orthorhombic La₂SbN (space group Pnma, no. 62) | ML-r2SCAN+rVV10 | bulk modulus B: 58 GPa
film of Pn3̄m Cu₂O(110) on R3̄c LaAlO₃(011̄2) | ML-r2SCAN+rVV10 with HSE06 band edges | valence band discontinuity ΔEv (positive if higher in Cu₂O): 1.65 eV
Sc5Al3 (space group P63/mcm), (10-11) surface | ML-r2SCAN+rVV10 | vacuum work function: 3.41 eV
Zn₀.₅₅W₀.₂₄Ge₀.₂₁O₁.₆₉ glass | ML-r2SCAN+rVV10 (remark: a learned potential made the glass) | density: 5.64 g/cm3
orthorhombic Ca₄In₃Si (space group Pmm2, no. 25) | ML-DFT-r2SCAN | bulk modulus B: 38.6 GPa
NbIr/diamond(110) Schottky contact | ML-r2SCAN with HSE06 band edges (remark: this method failed a lab check) | n-type Schottky barrier height: 4.31 eV
orthorhombic Ba₃GaSe₄Br (0 1 1) (space group Pnma, no. 62), from the bulk band edges | ML-DFT-HSE06 | E_vac − E_VBM: 5.00 eV
Mg2Sc2O5 (space group P2/m) | ML-DFT-r2SCAN | elastic shear modulus: 79 GPa
orthorhombic GeB₃ (0 1 0) (space group Imma, no. 74), from the bulk band edges | ML-DFT-r2SCAN | E_vac − E_VBM: 5.60 eV
monoclinic Sc₄OSr₄ (space group C2/m, no. 12) | ML-DFT-HSE06 | predicted Eg: 0.00 eV
I4/mmm Sr₄As₂O(101) with a P6₃/mmc Mo₂GaC(0001) overlayer, lattice match 3 | ML-r2SCAN+rVV10 with HSE06 band edges (remark: this method failed a lab check) | n-type Schottky barrier height: 0.17 eV
orthorhombic LaPdGaAl₃ (space group Cmcm, no. 63) | ML-DFT-r2SCAN | ħω_p: 3.97 eV
Ga₀.₆₂Sn₀.₃₈O₁.₆₉ glass | ML-r2SCAN+rVV10 (remark: a learned potential made the glass) | formation energy E_f: -1.89 eV atom⁻¹
cubic In₃AlAs₄ (space group P4̄3m, no. 215), missing As atom | ML-r2SCAN+rVV10 with HSE06 band edges (remark: further charges may be stable) | donor level (0/+1) above Ev: 0.82 eV
In₀.₁₂₅Ga₀.₈₇₅As₀.₅P₀.₅/GaAs on InP(001) | ML-HSE06 + spin-orbit coupling (remark: this method failed a lab check) | conduction band discontinuity ΔEc (positive if higher in GaAs): -0.15 eV
monoclinic K₂MnSnTe₂Se₂ (space group C2, no. 5), at 300 K | ML-r2SCAN+rVV10 | isotope-pure lattice thermal conductivity (LTC): 0.61 W/m-K
monoclinic C₁₅H₁₂Cl₂O₂S (space group P2₁, no. 4) | ML-DFT-HSE06 | predicted Eg: 4.10 eV
trigonal MgPdTeO₆ (space group P3̄1c, no. 163) | ML-DFT-HSE06 | electronic dielectric constant: 4.68
ScMgZn11 (space group R3m) | ML-DFT-r2SCAN | predicted Eg: 0.00 eV
tetragonal CsZn₄P₃ (1 0 1) (space group P4₂, no. 77) | ML-r2SCAN+rVV10 | E_vac − E_VBM: 3.43 eV
rhombohedral La₉Mg₄Ga₁₂Si₂₁Rh₈ (space group R3̄m, no. 166) | ML-DFT-r2SCAN | predicted Eg: 0.00 eV
tetragonal TaNbSb₂O₁₀ (0 0 1) (space group P4/n, no. 85) | ML-r2SCAN+rVV10 | E_vac − E_VBM: 8.57 eV
tetragonal HfWTc (space group I4mm, no. 107) | ML-DFT-r2SCAN | predicted Eg: 0.00 eV
β-Al₁.₅In₀.₅O₃/β-Al₁.₂₅Ga₀.₇₅O₃ on β-Ga₂O₃(001) | an ML model of a dielectric-dependent hybrid + spin-orbit coupling (remark: this method failed a lab check) | valence band discontinuity ΔEv (positive if higher in β-Al₁.₅In₀.₅O₃): -0.06 eV
Te₀.₅₄Se₀.₂₆Si₀.₁₃Ge₀.₀₇ glass | ML-r2SCAN+D3 (remark: a learned potential made the glass) | energy of formation: -0.06 eV atom⁻¹
ZrNi₂Ga/SiGe(100) Schottky contact | ML-DFT-r2SCAN | interfacial energy: 0.25 J/m²
amorphous Cu80Sc11Zr9 oxynitride with 50% N | ML-r2SCAN+rVV10 (remark: a learned potential made the glass) | density: 5.36 g/cm3
monoclinic Si₆As₇P₇H₃₆ (space group P2, no. 3) | ML-DFT-r2SCAN | r2SCAN high-frequency relative permittivity: 3.02
In₀.₃₁₂₅Al₀.₆₈₇₅As₀.₃₁₂₅P₀.₆₈₇₅/Hg₀.₁₂₅Zn₀.₆₈₇₅Cd₀.₀₆₂₅Mg₀.₁₂₅S₀.₉₃₇₅Se₀.₀₆₂₅ on GaAs(001) | ML-HSE06 + spin-orbit coupling (remark: this method failed a lab check) | valence band discontinuity ΔEv (positive if higher in In₀.₃₁₂₅Al₀.₆₈₇₅As₀.₃₁₂₅P₀.₆₈₇₅): 0.76 eV
cubic MgZn₇Se₈ (space group F4̄3m, no. 216), Se-on-Mg antisite defect | ML-DFT-HSE06 (remark: further charges may be stable) | donor level (0/+1) above Ev: 0.72 eV
R3̄m Ba₃Nb₂O₈(0001) with a P3̄m1 PtSe₂(0001) overlayer | ML-r2SCAN+rVV10 with HSE06 band edges (remark: this method failed a lab check) | n-type Schottky barrier height: 4.80 eV
1L GeS supported on Ag(111) | ML-r2SCAN+rVV10 with HSE06 band edges (remark: this method failed a lab check) | n-type Schottky barrier height: 0.90 eV